Rough figures, taken from calculations and perturbed at random

wurtzite AlN, migration of the sulfur interstitial, q=0 by approximate DFT (r2SCAN) -> migration barrier (in all three dimensions) 1.19 eV